Zn₇La₄ in C2/m / ML-r²SCAN / CIELAB lightness 83
LuTaO₄ (lutetium tantalate) in C2/c / ML-r²SCAN / band strength A of the most intense IR absorption 1250 km/mol
Zn₄Ir₄Fe₄VTa₃ in P4̄3m / ML-r²SCAN / total magnetic moment per atom 0.00 Bohr magnetons per atom
Ba₃P₂ (barium phosphide) in P3̄m1 / ML-r²SCAN + SOC / spin splitting ΔE_VB 0.0 meV
NbAs(101) [I4₁md] on top of HfO₂(101) [P4₂/nmc] / ML-r²SCAN+rVV10 with HSE06 band edges (remark: this method failed a lab check) / Schottky barrier to the valence band 4.2 eV
ScYO₂S in P4mm / ML-r²SCAN / below-gap reflectance 0.13
PaCsSO₆ in P4₁22 / ML-HSE / predicted lowest direct bandgap 4.6 eV
Zn₂Co₅V₃ in P4/nmm / ML-r²SCAN / magnetization 0.42 T